Learned estimates of DFT results for known or invented materials (not first-principles results):

ML-r2SCAN with HSE06 band edges gives a Ti3Au contact to β-Ga2O3 (100) (remark: this method failed a lab check) an electron barrier of 0.04 eV. ML-r2SCAN with HSE06 band edges gives a Ta3Au contact to Si (001), with segregated In (remark: this method failed a lab check) an electron barrier of 0.43 eV. ML-r2SCAN with HSE06 band edges predicts that a Cu2As contact to AlSb (001) (remark: this method failed a lab check) has an electron barrier of 0.99 eV. ML-r2SCAN with HSE06 band edges gives Fe5Si3 on Si(001) (remark: this method failed a lab check) an electron barrier of 0.57 eV.